Machine-learning estimates (not calculations)

ML-r2SCAN gives K₅Li₃Al₄Sn₄O₁₄ [Cc] (calculated at 300 K) a percent 4-phonon contribution to τ⁻¹ of heat-carrying phonons of 14.1.
ML-r2SCAN predicts that VFe4B [P6/mmm] has an incompressibility K of 177 GPa.
ML-r2SCAN gives Cu₃TaTeS₃ [R3m] a binding energy E_pol of a hole polaron of 4.1 meV.
ML-r2SCAN predicts that Li₄Sn₃Ge₃ [C2/m] has a cohesive energy of 2.98 eV atom⁻¹.
ML-r2SCAN gives DyW₂MoTi [Cmcm] an average interband ε₂ between 800 and 2500 nm of 47.7.
ML-r2SCAN predicts that La₃Pb₄Al₂ [R3̄m] has a worst-axis resistivity scaling figure of merit ρ_0 × λ of 41.8 ×10⁻¹⁶ Ω m².
ML-r2SCAN gives LaOMo [Imm2] an absorptive part of the interband relative permittivity at 2 eV of 14.8.
ML-r2SCAN shifted to the HSE06 gap predicts that MgBe₂Cd₃Te₄S₂ [P1̄] has a V-number of 9.9.
ML-HSE06 gives nitrosonium hexafluoroarsenate ((NO)(AsF₆)) [Pa3̄] an estimated band gap including spin-orbit coupling of 5.07 eV.
ML-DD-RSH-CAM gives O vacancy in HfNb7Si8O32 [I-42m] (remark: further charges may be stable) a (-/0) level's depth below the conduction band minimum of 0.75 eV.
ML-r2SCAN predicts that Y₇MgCdTeAs [P6₃/mmc] has an estimated band gap including spin-orbit coupling of 0.00 eV.
ML-r2SCAN with HSE06 band edges gives Fe on the Ca site in LiCa₃YMg₃SeS₇ [Pm] (optimal growth conditions for forming the defect) (remark: further charges may be stable) an E_form at the VBM (q = +2) of -0.28 eV.
ML-r2SCAN gives MnPd2Cu4 [P4/mmm] a magnetic moment of 0.001 Bohr magnetons per atom.
ML-r2SCAN predicts that a neutral Ca vacancy in Ca2IrOs3Au4 [P42/nnm] has a change in net magnetic moment per vacancy of 0.001 μB.
ML-r2SCAN gives Gd₂GaAsO₇ [Imma] a lattice contribution to the permittivity ε_latt of 16.6.
ML-r2SCAN gives TiCd₄Cu [C2/m] a density of states at the Fermi energy of 0.417 per eV per atom.